{"formula": "Sr0.5Ba0.5HfO3/KSb0.75Ta0.25O3 heterostructure grown on Ba0.5Pb0.5SnO3(001)", "xc": "an ML model of a dielectric-dependent hybrid+SOC", "remark": "this method failed a lab check", "conduction-band edge of KTa0.25Sb0.75O3 above that of Ba0.5Sr0.5HfO3 [eV]": -3.5}